Estimates from a network trained on simulations for known or invented materials:

We ran ML-r²SCAN+rVV10 on Ge5 S14 Sc6 Te4 Tm2 (R-3) and found that its C12 is 26 GPa.

We ran ML-r²SCAN on Ga1 In4 Sc5 (P4/mmm) and found that its C12 is 54 GPa.